Surrogate-model predictions

With ML-HSE06, we obtain for a K interstitial defect next to substitutional Se in c-Si an association energy (positive means attraction) for Fermi level at the valence band maximum of -0.67 eV.

Calculations on a Zr atom occupying a Hf lattice site next to a Lu atom occupying a Hf lattice site in ferroelectric orthorhombic HfO2 with ML-estimated HSE06 yield an association energy (positive means attraction) for neutral defects of -0.01 eV.